A fitted model's guesses for materials that may not exist (not calculations).

## CaTeF6 (Fm-3m, No. 225), antisite calcium on the fluorine sublattice (Ca_{F})
ML-r²SCAN with HSE06 band edges results
remark: further charges may be stable
ε(0/−) − Ev: 4.14 eV

## CaNi2P2 (I4/mmm)
ML-hybrid DFT (HSE06) results
predicted band-gap energy: 0.00 eV

## AgCr3Ba4Se2O15 (R3m, No. 160)
ML-hybrid DFT (HSE06) results
predicted band-gap energy: 2.06 eV

## ordered Hf0.5Ti0.5N (I41/amd, No. 141)
ML-DFT (r2SCAN) results
remark: without LO-TO splitting
highest-frequency Γ mode without LO–TO splitting: 567 cm-1

## NiCr2LiRb5Cl13 (P-3m1, No. 164)
ML-r²SCAN+U results
ΔEf: -1.84 eV/atom

## AlP/In0.125Al0.625Ga0.25As0.3125Sb0.6875 (substrate: InP(001))
ML-HSE06 with spin–orbit coupling results
remark: this method failed a lab check
VBO (AlP − In0.125Al0.625Ga0.25As0.3125Sb0.6875): -1.01 eV

## GePt3O8(100) (I4/m, No. 87)
ML-DFT (r2SCAN) results
surface energy: 1.32 J m⁻²

## amorphous Se-Ge-Te (28 at.% Ge and 25 at.% Te, balance Se)
ML-r²SCAN+D3 results
remark: a learned potential made the glass
formation energy per atom: -0.09 eV/atom

## BiSr7 (Pmna, No. 53)
ML-DFT (r2SCAN) results
ρ(300 K): 45.9 uOhm cm

## Sr3Si2As4 (C2/c), (001) surface, from the bulk band edges
ML-r²SCAN+rVV10 results
valence band maximum below the vacuum level: 4.22 eV

## Sn2Cu2Dy (P-3m1, No. 164)
ML-DFT (r2SCAN) results
remark: 4f levels left out
predicted band-gap energy: 0.00 eV

## Sc3InSe6 (P21/m, No. 11), iridium at the selenium position (Ir_{Se}), in the growth regime where the defect forms most readily
ML-r²SCAN with HSE06 band edges results
remark: further charges may be stable
formation energy ΔEf with the Fermi level at the center of the bandgap: 2.35 eV

## W3Cr6V4Ti3Ta2(105) (I-4m2, No. 119)
ML-DFT (r2SCAN) results
surface energy: 2.86 J m⁻²

## CdMn2SiSe4 (P21, No. 4), antisite manganese on the cadmium sublattice (Mn_{Cd})
ML-r²SCAN with HSE06 band edges results
remark: further charges may be stable
ε(0/−) − Ev: 2.02 eV

## amorphous Si-Ge-Ti-O (cation ratio Si:Ge:Ti = 69:21:10)
ML-DFT (r2SCAN) results
remark: a learned potential made the glass
low-frequency dielectric constant: 4.61

## AuSr8N4(10-14) (R-3m, No. 166)
ML-r²SCAN+rVV10 results
work function: 2.59 eV

## amorphous SiO2–HfO2 dielectric stack whose Be–P–O interlayer contains 3.6×10¹⁴ cations per square centimetre (50% Be and 50% P)
ML-DFT (r2SCAN) results
remark: a learned potential made the glass; this method failed a lab check; the HfO2 is largely crystalline
Vth shift: -0.133 V

## C13H18N6O (P-1, No. 2), temperature: 300
ML-r²SCAN+rVV10 results
isotropic average of the lattice thermal conductivity tensor at 300 K without isotopic disorder (phonon Boltzmann equation, r2SCAN meta-GGA): 1.51 W/mK

## Dy(10-10)/Ba4Sb2O(001) Schottky contact
ML-r²SCAN+rVV10 with HSE06 band edges results
remark: this method failed a lab check; 4f levels left out
n-type Schottky barrier: -0.13 eV

## Zn5Ru6Mo(001) (Immm, No. 71)
an ML model of the study of adsorption in HSE06+D4 (starting from r²SCAN's structures) results
CO adsorption energy (HSE06+D4): -2.37 eV

## Al16Ru7Sc6 (Fm-3m, No. 225), neutral scandium monovacancy (V_{Sc}), Sc-rich chemical potentials
ML-DFT (r2SCAN) results
defect formation enthalpy ΔHf: 2.92 eV

## SnRh2Ba2 (Immm, No. 71)
ML-DFT-PBEsol results
ρ(300 K): 71 uOhm cm

## W2MgO6 (P42/mnm, No. 136)
ML-hybrid DFT (HSE06) results
predicted band-gap energy: 1.63 eV

## AuNiTe(20-3) (C2/m, No. 12)
ML-RPBE results
energy of hydrogen adsorption with the revised Perdew–Burke–Ernzerhof (RPBE) functional: 0.17 eV